Estimates for ideal, clean interfaces

Crystal; Functional; Ideal work of separation (W_sep) [J/m^2]
C15 NdPt₂(100) deposited on cubic Ca(100); surrogate r²SCAN+rVV10; 2.53
P-3m1 SiTe2(0001) on I4/mcm Zr2Si(101); surrogate r²SCAN+rVV10; 2.35